Please note that all values here are machine-learned estimates of the indicated method's results, not actual calculations or measurements. Some random noise has been added.

For reference, the surrogate r2SCAN interfacial segregation energy for the Ag interstitial at the interface of LaSi2 on SiGe(100) (remark: an idealized interface) is -2.6 eV.
System: HfIr3 on Si(100) with one Se atom in place of a host Si atom at the interface (remark: an idealized interface); functional: surrogate r2SCAN; segregation energy (minimum dopant energy over interface sites minus its energy within the semiconductor): -2.4 eV.
The surrogate r2SCAN result for the segregation energy (dopant energy at the best interface site minus that inside the semiconductor) of the Cu_i defect at the junction of Mo (bcc) and Si(110) (remark: an idealized interface) is about -2.1 eV.
With surrogate r2SCAN, the segregation energy per dopant atom for one B atom in an interstitial position at the plane of contact between TiSb and SiGe(100) (remark: an idealized interface) is -3.0 eV.
For the segregation energy (final minus initial energy as the dopant leaves the semiconductor interior for the best interface site) of an extra Au atom between lattice sites at the junction of BaGe6 (relaxed from COD 4341768) and Si(100) (remark: an idealized interface), surrogate r2SCAN yields -3.1 eV.
[surrogate r2SCAN] The interface segregation energy (referenced to the dopant inside the semiconductor, negative if the best interface site attracts it) for CuTe (relaxed from COD 1526237) on Si(110) with substitutional Al at the interface (remark: an idealized interface) is -1.5 eV.
Within the surrogate r2SCAN approximation, the segregation energy (negative when the best interface site is more stable than a site inside the semiconductor) for the N interstitial at the interface between Hf5Ge3 and Si(110) (remark: an idealized interface) takes the value about -2.3 eV.
If you need the segregation energy (energy change on moving the dopant from inside the semiconductor to its most stable interface site) for interstitial Ti in the interfacial region of amorphous Ti0.8Si0.2O2/SiGe(100) (remark: an idealized interface; a learned potential made the glass), surrogate r2SCAN gives -3.54 eV.
Surrogate r2SCAN | a single Mn interstitial at the junction of Pb and SiGe(110) (remark: an idealized interface) | bulk-to-interface segregation energy | -0.9 eV
The segregation energy per dopant atom obtained with surrogate r2SCAN for N substituting for Si at the boundary between SiGe(110) and a film of TaSi2 (remark: an idealized interface) is about -2.2 eV.
The solute segregation energy (energy with the dopant at its preferred interface site less that with it in the semiconductor) that surrogate r2SCAN assigns to the Au2Ga/Si(110) interface with Mg substituting for Si (remark: an idealized interface) is -2.0 eV.
For N at an interstitial site at the interface of TiB2 on Si(111) (remark: an idealized interface), the surrogate r2SCAN minimum segregation energy (interface minus semiconductor interior, at the most favourable site) is -2.1 eV.
Method: surrogate r2SCAN; property: interfacial dopant segregation energy; structure: Au at an interstitial site at the Si(111) face beneath a layer of VCoSi (relaxed from COD 8102916) (remark: an idealized interface); value: -1.9 eV.
